Machine-learned estimates follow: all values approximate what the named method would give, and none is a calculation or measurement. Some random noise has been added.

The ML-predicted r2SCAN meta-GGA result for the interface segregation energy (lowest-energy interface site minus semiconductor bulk site) of bismuth on the Si sublattice at the interface between Pt2Si and Si(111) (remark: an idealized interface) is -0.79 eV.
ML-predicted r2SCAN meta-GGA interface segregation energy (referenced to the dopant inside the semiconductor, negative if the best interface site attracts it) for the Ti_i defect at an interface site in the LaSi2/SiGe(001) stack (remark: an idealized interface): -2.3 eV.
At the ML-predicted r2SCAN meta-GGA level, the best-site segregation energy for one platinum atom in an interstitial position at the Si(001) face beneath a layer of LaZn (relaxed from COD 9008827) (remark: an idealized interface) is about -2.4 eV.
The segregation energy (energy change on moving the dopant from inside the semiconductor to its most stable interface site) for an interstitial cobalt atom at the buried interface of Al-covered SiGe(110) (remark: an idealized interface), according to ML-predicted r2SCAN meta-GGA, is about -1.85 eV.
If you need the interfacial segregation energy for the arsenic-on-Si substitution at the buried interface of amorphous AlN0.14O1.29-covered Si(001) (remark: an idealized interface; a learned potential made the glass), ML-predicted r2SCAN meta-GGA gives about -0.7 eV.
According to ML-predicted r2SCAN meta-GGA, the bulk-to-interface transfer energy (dopant energy at the best interface site minus that in the semiconductor) for substitutional aluminum on the Si site at the plane of contact between amorphous Hf0.6Mg0.4O1.6 and Si(001) (remark: an idealized interface; a learned potential made the glass) equals about -0.8 eV.
Evaluating the interfacial segregation energy for fluorine at an interstitial site at the interface between Pb and Si(111) (remark: an idealized interface) with ML-predicted r2SCAN meta-GGA gives about -2.7 eV.
The ML-predicted r2SCAN meta-GGA value of the dopant segregation energy (positive if the dopant prefers the semiconductor interior to every interface site) for the O_i defect at the boundary between Ge(001) and a film of Cr (remark: an idealized interface) is -1.28 eV.
As for substitutional magnesium at the Si(001) face beneath a layer of Mo (remark: an idealized interface), the interface segregation energy (referenced to the dopant inside the semiconductor, negative if the best interface site attracts it) with ML-predicted r2SCAN meta-GGA comes out at -2.5 eV.
Checked the ML-predicted r2SCAN meta-GGA minimum segregation energy (interface minus semiconductor interior, at the most favourable site) for one boron atom in an interstitial position at the interface that Si(001) forms with YZn (relaxed from COD 1541248) (remark: an idealized interface) and got -3.6 eV.
[ML-predicted r2SCAN meta-GGA] The dopant segregation energy (best interface site relative to the semiconductor interior, negative if the interface is preferred) for a substitutional magnesium atom at the interface that Ge(001) forms with YSi (CrB type) (remark: an idealized interface) is -1.5 eV.
Note that the ML-predicted r2SCAN meta-GGA energy of segregation (dopant at the optimal interface site minus dopant in the semiconductor) for an interstitial titanium atom at the plane of contact between ZrGe (FeB type) and Ge(001) (remark: an idealized interface) is -2.7 eV.
Based on ML-predicted r2SCAN meta-GGA, the segregation energy (negative when the best interface site is more stable than a site inside the semiconductor) for the cobalt interstitial at the Hf (hcp)/SiGe(001) interface (remark: an idealized interface) is estimated at -2.3 eV.
If you need the interface segregation energy for an extra tantalum atom between lattice sites at the Be/SiGe(001) interface (remark: an idealized interface), ML-predicted r2SCAN meta-GGA gives -2.1 eV.
Density functional theory with ML-predicted r2SCAN meta-GGA puts the segregation energy (final minus initial energy as the dopant leaves the semiconductor interior for the best interface site) for the amorphous TaYO4/Si(001) interface with the phosphorus-on-Si substitution (remark: an idealized interface; a learned potential made the glass) at -0.5 eV.
Within ML-predicted r2SCAN meta-GGA, the best-site segregation energy (interface minus semiconductor interior) for carbon on the Ge sublattice at an interface site in the Hf5Si3/Ge(110) stack (remark: an idealized interface) comes to about -1.8 eV.
In the case of the MoAl5/Si(111) interface with a single chromium interstitial (remark: an idealized interface), the dopant segregation energy from ML-predicted r2SCAN meta-GGA is -2.2 eV.
